Machine-learning estimates for real and hypothetical materials:

crystal, theory, remark, electron injection barrier [eV]
Er5Si3 on Si(110), ML-r2SCAN with HSE06 band edges, this method failed a lab check; 4f levels left out, 0.36